Estimates for ideal, clean interfaces

Crystal; Functional; Remark; Interfacial work of separation [J m-2]
Ir(100) [Fm-3m] grown on SrF2(111) [Fm-3m]; ML-estimated r²SCAN+rVV10; this method failed a lab check: work of separation; 0.58
LiPb(11-20) [R-3m] grown on Zn2SnO4(010) [Imma] [spinel (110)]; ML-estimated r²SCAN+rVV10; this method failed a lab check: work of separation; 1.99
V8N(100) [P42/mnm] grown on TiPtGe(110) [F-43m]; ML-estimated r²SCAN+rVV10; this method failed a lab check: work of separation; 4.84
Ni3S2(10-11) [R32] grown on InGaAs2(100) [P-4m2] [zincblende (110)]; ML-estimated r²SCAN+rVV10; this method failed a lab check: work of separation; 0.88
ScPt3(110) [Pm-3m] grown on PtSn(10-11) [P63/mmc]; ML-estimated r²SCAN+rVV10; -; 3.39
Fm-3m Pt(111) on Cmc21 Si2N2O(100); ML-estimated r²SCAN+rVV10; this method failed a lab check: work of separation; 2.38
InNbO4(010) [P2/c] grown on ZnO2H2(101) [P212121]; ML-estimated r²SCAN+rVV10; -; 0.96
ZrTe(10-10) [P-6m2] grown on ZrO2(100) [P42/nmc]; ML-estimated r²SCAN+rVV10; this method failed a lab check: work of separation; 0.41
Fm-3m Co2MnGa(111) on Fm-3m Cu(110); ML-estimated r²SCAN+rVV10; -; 3.87
Rh(001) on MoB(112) (α-MoB structure); ML-estimated r²SCAN+rVV10; this method has passed no lab check, and failed one on pairs that react; 4.94
P63/mmc Re(10-10) on Fd-3m LuRh2(111); ML-estimated r²SCAN+rVV10; -; 4.56
Au(111) on ScN(001) (rock salt structure); ML-estimated r²SCAN+rVV10; this method failed its lab check; 1.19
4H SiC(0001)A grown on Ba3Nb2O8(0001) [R-3m]; ML-estimated r²SCAN+rVV10; -; 2.18
YGe3(001) [Cmcm] grown on InN(0001)A [P63mc]; ML-estimated r²SCAN+rVV10; this method failed a lab check: work of separation; 2.22
Ba2ZnO3(001) [C2/c] grown on CrN(100) [Fm-3m]; ML-estimated r²SCAN+rVV10; -; 1.54
ZrNi3(10-11) [P63/mmc] grown on Ni(100) [Fm-3m]; ML-estimated r²SCAN+rVV10; -; 4.3